Sr3As4Te4 [No. 31], temperature: 300 | ML-r2SCAN+rVV10 | lattice contribution to the thermal conductivity at 300 K (directional average, single isotope per element, r2SCAN + BTE) 0.6 W m⁻¹ K⁻¹
Cs2KIrF6 [Fm-3m] | ML-r²SCAN | m_e* 2.6 m_0
(001)-oriented TeMnB surface [No. 51] | ML-r²SCAN | γ_surf 0.1 J/m2
C10H8N4Br4 [No. 25] | ML-r2SCAN+rVV10 | hole eff. mass 3.1 m_0